{"compound": "InAlAs2(001) contacted by Pd3P", "method": "ML-r²SCAN with HSE06 band edges", "remark": "this method failed a lab check", "n-SBH [eV]": 0.65}
{"compound": "GaAs(110) contacted by TaNi2Ga", "method": "ML-r²SCAN with HSE06 band edges", "remark": "this method failed a lab check", "n-SBH [eV]": 0.53}